Al4SiSb2Te in Pbcm, (110) surface by ML-r²SCAN+rVV10 => IP 5.00 eV
Na2PtTeO6 in P21/c, (010) surface by ML-r²SCAN => IP 6.03 eV
Zn4CdSe3S2 (010) in C2/m by ML-r²SCAN+rVV10 => IP 6.09 eV
Mg2HgS3 (010) in Cc by ML-r²SCAN+rVV10 => IP 6.53 eV
TlSnAsSe3 in P63/mmc, (10-12) surface by ML-r²SCAN => IP 4.68 eV
ZnScCrO4 (101) in Imma by ML-r²SCAN => IP 3.99 eV
HgBe4Se5 in R3m, (11-20) surface by ML-r²SCAN+rVV10 => IP 5.73 eV
ZnBeWMoN4 (10-14) in R3m by ML-r²SCAN => IP 3.93 eV